These calculated values have been blurred a little, so none is exact

With approximate HSE06, we obtain for Sc on Hf's site next to Sr on Hf's site in monoclinic HfO2 [P21/c] (remark: the host may rearrange around Sc_Hf–Sr_Hf(-1)) a thermodynamic charge transition level (-1/-3) from the valence band of 1.84 eV.